Calculated results with some random noise added

approximate HSE06 gives substitutional boron on the carbon site adjacent to fluorine at an interstitial site in 4H-silicon carbide a trap level Et − Ev (+/0) of 0.74 eV. approximate HSE06 gives substitutional strontium on the hafnium site adjacent to copper at an interstitial site in monoclinic hafnia a trap level Et − Ev (2+/+) of 0.26 eV. approximate HSE06 predicts that substitutional carbon on the oxygen site adjacent to substitutional carbon on the oxygen site in ordered Hf₀.₅Zr₀.₅O₂ (Pc) (chemically ordered alloy) (remark: a level of C_O–C_O may be missing) has a trap level Et − Ev (4+/2+) of 2.31 eV. approximate HSE06 predicts that substitutional fluorine on the oxygen site adjacent to substitutional hafnium on the aluminum site in α-aluminum oxide (R3̄c) (remark: some electrons of F_O–Hf_Al(-3) may be the host's own) has a trap level Et − Ev (2−/3−) of 8.16 eV. approximate HSE06 gives C on Si's site next to interstitial Cu in α-quartz SiO2 (P3221) (remark: the host may rearrange around C_Si–Cu_i(-1); C_Si–Cu_i(-2) can rearrange into a lower defect; the host may rearrange around C_Si–Cu_i(-2); some electrons of C_Si–Cu_i(-2) may be the host's own; C_Si–Cu_i can rearrange into a lower defect) a trap level Et − Ev (−/2−) of 7.56 eV.